Crystal & Symmetry & Theory & Remark & Result \\
\hline
TiSi$_{2}$(021) (Cmcm)/YGa$_{2}$(11-20) interface & - & ML-r²SCAN+rVV10 & this method failed a lab check & work of interfacial separation 2.31 J m-2 \\
Y4Ga8Cu2Pt5Rh7 & P-4m2 & ML-vdW-DF3-opt2 & - & ΔE$_{f}$ -0.79 eV atom⁻¹ \\
K$_{2}$CoCa(20-1) surface & P2$_{1}$/m & ML-r2SCAN & - & WF 2.25 eV \\
Ga2CuB & Cmcm & ML-r2SCAN & - & predicted band gap 0.00 eV \\